Crystal	Symmetry	Theory	Tensile surface stress averaged over directions [N/m]
(012) RuCu$_{3}$ surface	No. 47	ML-DFT-r2SCAN	2.3
(010) Mo$_{3}$W$_{2}$TiGe$_{4}$ surface	No. 38	ML-DFT-r2SCAN	3.3